Surrogate-model predictions

Au [#225], migration of the Pd_Au–V_Au pair, fcc | ML-DFT-r2SCAN | migration barrier 0.83 eV
Cd1 Te1 [#216], diffusion of interstitial cobalt, zinc-blende, 1- charge state | estimated DFT-r2SCAN | migration barrier 0.61 eV
Li1 O3 Ta1 [#161], diffusion of interstitial hafnium, rhombohedral, 4+ charge state | ML-estimated DFT-r2SCAN | migration barrier 3.33 eV
YF3 [Pnma], Pd migration by the interstitial mechanism, orthorhombic, charge 0 | ML-DFT-r2SCAN | migration barrier 0.8 eV
N2 O1 Si2 [#36], diffusion of interstitial hafnium, orthorhombic, 4+ charge state | surrogate DFT-r2SCAN | migration barrier 1.51 eV
MgO [Fm-3m], P migration by the interstitial mechanism, rock-salt, charge +5 | ML-predicted DFT-HSE06 | migration barrier 3.38 eV
Hf1 O4 Si1 [#141], diffusion of interstitial vanadium, zircon-type, 3+ charge state | estimated DFT-r2SCAN | migration barrier 0.81 eV
Se2 W1 [#194], diffusion of interstitial zirconium, bulk 2H, 2+ charge state | estimated DFT-r2SCAN | migration barrier 1.69 eV
N1 Zr1 [#225], migration of the Cu_N–V_N pair, rock-salt | ML-predicted DFT-r2SCAN | migration barrier 4.15 eV
C1 Si1 [#216], diffusion of interstitial vanadium, 3C, neutral charge state | ML-estimated DFT-HSE06 | migration barrier 2.57 eV
O3 Sc2 [#206], diffusion of interstitial tin, bixbyite, neutral charge state | ML-predicted DFT-HSE06 | migration barrier 1.19 eV
ZnO [P63mc], Si migration by the interstitial mechanism, wurtzite, charge +2 | ML-DFT-HSE06 | migration barrier 1.14 eV